Estimates for ideal, clean interfaces

AlB2(0001)/Rb2Te(111) stack by ML-r2SCAN+rVV10 (remark: this method failed a lab check: work of separation) -> work of separation 0.37 J/m²